# Neural-network predictions for real and hypothetical materials (not calculations)

compound  symmetry  theory  interband ε2 (0.5 eV)
Co3Si4  Pnma  ML-r2SCAN  11.8